According to ML-r2SCAN, amorphous SiO2/HfO2 with an oxide layer of 75% C and 25% Ga (remark: a learned potential made the glass; this method failed a lab check; the HfO2 is largely crystalline) has a V_t shift of -0.37 V.
According to ML-r2SCAN, amorphous SiO2/HfO2 with an oxide layer of 50% Bi and 50% Pm (remark: a learned potential made the glass; this method failed a lab check; the HfO2 is largely crystalline) has a V_t shift of -0.66 V.